| compound | symmetry | method | static ε_r |
|---|---|---|---|
| triclinic magnesium polonide | P1 | ML-DFT (r2SCAN) | 9 |
| paraelectric hexagonal YGaO3 | - | ML-DFT (r2SCAN) | 18 |
| trigonal LaCrTeO6 | P-31c | ML-r2SCAN+U and HSE06 | 14 |
| orthorhombic SrMo2O4 | Pmmn | ML-r2SCAN+U and HSE06 | 10 |
| triclinic Ca16Ge15O46(CO2) | P-1 | ML-DFT (r2SCAN) | 20 |
| BeAuP4 | P212121 | ML-r2SCANh | 14 |
| monoclinic Al3O5H | C2/c | ML-r2SCAN and PBEsol+U | 10 |
| triclinic Sc4Ta2O11 | P-1 | ML-r2SCANh | 28 |
| triclinic K3Sc2RhO6 | P-1 | ML-DFT (r2SCAN) | 13 |
| monoclinic Ca2SnVO6 | P21/c | ML-r2SCAN+U and HSE06 | 25 |
| triclinic RaCo2(PO4)2 | P-1 | ML-r2SCAN+U and HSE06 | 8 |
| orthorhombic Fe4Se3S3 | Cccm | ML-hybrid DFT (HSE06) | 10 |
| Tm3(BSe3)S3 | P-1 | ML-r2SCAN and PBEsol | 14 |
| MgTi(PO4)2 | R3 | ML-r2SCAN+U and HSE06 | 10 |
| monoclinic Bi2Ti3O9 | P21/c | ML-r2SCAN and HSE06 | 56 |
| cubic Ba5MgO6 | P213 | ML-r2SCANh | 25 |
| rhombohedral barium samarium tantalate | R-3 | ML-r2SCAN and HSE06 | 40 |
| tetragonal LaYScAlO6 | P42/n | ML-r2SCAN+U and PBEsol+U | 24 |
| triclinic Sr10BiSb2AsP6 | P1 | ML-r2SCAN and r2SCAN+rVV10 | 16 |
| cubic Fr5Zn2Ni3F15 | Pm-3m | ML-r2SCAN+U and HSE06 | 8 |
| monoclinic AgInTeSe | Cc | ML-r2SCAN and r2SCAN+rVV10 | 12 |
| hexagonal CdSi6Sb12O33 | P-6 | ML-r2SCAN+U and HSE06 | 16 |
| tetragonal Sr7PtSn8O24 | P4mm | ML-r2SCANh | 21 |
| triclinic Sr4PtHf3O12 | P-1 | ML-DFT (r2SCAN) | 23 |